Output of a DFT surrogate for materials that may not exist

ML-r2SCAN with HSE06 band edges run on Zr3Ga2 deposited on CdTe (001) (remark: this method failed a lab check) finished: electron barrier = 0.39 eV
ML-r2SCAN with HSE06 band edges run on TiAl on H-terminated diamond(110) (remark: this method failed a lab check) finished: electron barrier = 4.91 eV
ML-r2SCAN with HSE06 band edges run on NbAl3 on InP(110) (remark: this method failed a lab check) finished: electron barrier = 0.20 eV
ML-r2SCAN with HSE06 band edges run on RhSi on 3C-SiC(110) (remark: this method failed a lab check) finished: electron barrier = 0.62 eV
ML-r2SCAN with HSE06 band edges run on ScNi2 deposited on AlGaN2 (000-1) (remark: this method failed a lab check) finished: electron barrier = 1.23 eV
ML-r2SCAN with HSE06 band edges run on Co2Si deposited on Si (001), with Ge segregation (remark: this method failed a lab check) finished: electron barrier = 0.59 eV
ML-r2SCAN with HSE06 band edges run on AuCu3 on AlGaSb2(001) (remark: this method failed a lab check) finished: electron barrier = 0.49 eV
ML-r2SCAN with HSE06 band edges run on YH2 deposited on InAs (110) (remark: this method failed a lab check) finished: electron barrier = -0.57 eV